Approximate values from a learned model (not simulated directly):

We ran ML-r2SCAN+rVV10 on the (201) surface of Y4GeSi3 (space group Cmmm) and found that its surface formation energy is 1.20 J m-2.
When the (111) surface plane of cubic Ti3Al (space group Pm-3n, no. 223) is calculated with ML-r²SCAN, the vacuum work function is 3.66 eV.
When amorphous Hf0.61Si0.39O0.8N0.8 is calculated with ML-r2SCAN+rVV10 (remark: a learned potential made the glass), the Young's modulus is 155 GPa.
When a substitutional Au impurity at the Se site in orthorhombic K3NbSe4 (space group Pnma, no. 62) is calculated with ML-HSE (remark: further charges may be stable), the donor level (+/0) above Ev is 1.14 eV.
We ran ML-HSE06+SOC on Hg0.5Zn0.5S/Al0.1875Ga0.8125As on GaAs(001) (remark: this method failed a lab check) and found that its conduction band step from Hg0.5Zn0.5S to Al0.1875Ga0.8125As is 0.89 eV.
We ran ML-r²SCAN on amorphous SiO2/HfO2 with an oxide layer of 75% Li and 25% Ta (remark: a learned potential made the glass; this method failed a lab check; the HfO2 is largely crystalline) and found that its shift in threshold voltage is -0.818 V.
When the (311) surface plane of monoclinic AgBi2InS5 (space group C2/m, no. 12) is calculated with ML-r²SCAN, the ionization potential (IP) is 5.31 eV.
When P4/nmm Ta2Se (001)/I4/mmm Sr2ZnN2 (110) is calculated with ML-r2SCAN+rVV10 with HSE06 band edges (remark: this method failed a lab check), the electron injection barrier is 0.75 eV.
We ran ML-r2SCAN+rVV10 on the (11-20) surface of BaY3Te4 (space group P3m1) and found that its vacuum work function is 2.88 eV.
When the (010) surface plane of triclinic Tc2AsP3O14 (space group P-1, no. 2) (from the bulk band edges) is calculated with ML-HSE, the ionization potential (IP) is 8.90 eV.
When monolayer h-BN on NbS2 is calculated with ML-r2SCAN+rVV10 with HSE06 band edges (remark: this method failed a lab check), the electron injection barrier is 3.93 eV.
We ran ML-r2SCAN, quasi-harmonic to first order on orthorhombic MnIr6Al5 (space group Cmmm, no. 65) and found that its average linear CTE at 300 K (r2SCAN) is 7.2 ppm/°C.